# Machine-learning estimates for possibly hypothetical materials (not simulated directly)

Within ML-r²SCAN, Cs2NbF7 (P21/c) is found to have a minimum lattice thermal conductivity of 0.44 W/(m K).

Within ML-r²SCAN, IrNi₄Ru₄ (I4/mmm) is found to have a states at the Fermi level of 1.0 per eV per atom.

Within ML-r2SCAN+rVV10, Ge₆H₈Pb₆STe₄ (C2/m) is found to have an electron mass (along c) of 0.4 m_e.

Within ML-r2SCAN+U, BaRaNaCrO4 (Pnma) is found to have an electron mass (along c) of 2.2 m_e.

Ba2Ti6V9O32 (R-3) was studied in ML-r²SCAN, where its largest atomic moment equals 0.9 μB.

Within ML-r2SCAN+rVV10 shifted to the HSE06 gap, H₁₈C₁₄S₃N₆O₃F₂ (P1̄) is found to have a refractive index at 589 nm of 1.8.

La2Ca2O5 (P42/m) was studied in ML-r2SCAN shifted to the HSE06 gap, where its Abbe number equals 36.

FeLa₂O₈Zn (I4/mcm) was studied in ML-r2SCAN+U, where its distance to the next valence band of its spin equals 0.03 eV.

Within ML-r²SCAN, MgMn₂Sb (Fm3̄m) is found to have a daylight through a 10 nm film of 25 %.

Within ML-DD-r2SCANH, zinc cyanamide (P4₂/mmc) is found to have an excess of the least direct gap over the band gap by DD-r2SCANH of 0.43 eV.

Within ML-r²SCAN, Pd3Ni4Au2 (R32) is found to have an elastic constant (C11) of 259 GPa.

Within ML-r2SCAN+U+rVV10, I₃PtRb (C222) (300 K) is found to have a median lifetime (heat carriers) of 5 ps.

zircon-type HfSiO₄ (100)/cubic Ho₂O₃ (110) was studied in ML-r2SCAN+rVV10, where its interface dipole equals 2.0 eV.

Within ML-r²SCAN, IrRu₂SbZr (P4/mmm) is found to have a permittivity at 633 nm (ε1) of 18.

NiMg(OH)4 (P-1) was studied in ML-r2SCAN+U+rVV10, where its largest atomic moment equals 1.7 μB.

C₃Co₇La₃Si₈Y₆ (Immm) was studied in ML-r²SCAN, where its interband ε2 (1.25 eV) equals 23.

Cr₂O₅Zn (I4₁/amd) was studied in ML-r2SCAN+U shifted to the HSE06 gap, where its birefringence at 589 nm equals 0.5.

FeGe₃Mn₃ (P2) was studied in ML-r²SCAN, where its lead of parallel spins over the best other order equals 9 meV per magnetic atom.

Within ML-r2SCAN+U, TlZrMoO6 (P42nm) (at 300 K) is found to have a median free path (heat carriers) of 14 nm.

Within ML-r²SCAN, Cu₆Eu₂Ga₂O₁₆Ru₃Zn (P4̄2₁m) is found to have a lowest plasma frequency of 0.2 eV.

Within ML-r²SCAN, MgPt3O6 (Cmmm) is found to have an electron mass (along c) of 1.6 m_e.

Within ML-r²SCAN, BaYTiPd6Au2 (P-4m2) is found to have a least unscreened plasma energy over polarisations of 2.6 eV.

Ag₄Ir₃Pd (I4/mmm) was studied in ML-r²SCAN, where its daylight through a 10 nm film equals 20 %.

Ba₂Ir₇Zn (P4̄m2) was studied in ML-r²SCAN, where its sunlight absorbed by an opaque piece equals 42 %.

Within ML-r²SCAN, AgDyS₂ (R3̄m) (300 K) is found to have a lattice thermal conductivity in 100 nm grains of 1.6 W/(m K).

Tb6LaTe8 (Fm-3m) was studied in ML-r2SCAN+rVV10, where its states at Fermi level equals 0.40 per eV per atom.

Within ML-r2SCAN+rVV10, cubic LuRh₂ (111)/orthorhombic GeAsSe (001) is found to have a shortest distance across of 2.4 Å.

Cu₅Ni₃₅SrZr₂₁ (Cmmm) was studied in ML-r²SCAN, where its elastic constant (C11) equals 229 GPa.

Cl₂CsO₃SeTm (P2₁/c) was studied in ML-r²SCAN, where its density equals 4.2 g/cm³.

AsAuO₂ (C2) was studied in ML-r2SCAN + SOC, where its valence spin splitting coefficient α equals 0.215 eV Å.

Within ML-r²SCAN, IrSb₃Sc₄ (P4/mmm) is found to have an interband ε2 (1 eV) of 18.

Cu₂FeHf₃O₁₁Sb (P4₂nm) was studied in ML-r²SCAN, where its hole Frohlich coupling equals 5.